Machine-learning estimates, not calculations

According to estimated HSE06 hybrid DFT, B on Si's site next to I on O's site in Si2N2O (Cmc21) (remark: shallow levels aren't counted) has a transition level above valence band (+2/+1) of 0.45 eV.
According to ML-predicted HSE06 hybrid DFT, a defect pair of interstitial Li and interstitial N (Li_i–N_i) in zinc-blende GaAs (F-43m, No. 216) has a binding energy (positive if they attract) (Fermi level at the conduction band's bottom) of 0.89 eV.
At the estimated HSE06 hybrid DFT level, a defect pair of La substituting for Al and interstitial Fe (La_Al–Fe_i) in theta-Al2O3 (remark: shallow levels aren't counted) shows a transition level above valence band (+1/0) of 4.35 eV.
At the ML-HSE06 hybrid DFT level, a defect pair of Sn substituting for Si and interstitial Na (Sn_Si–Na_i) in β-Si3N4 (P63/m, No. 176) shows a binding energy (positive if they attract) (between neutral defects) of 1.06 eV.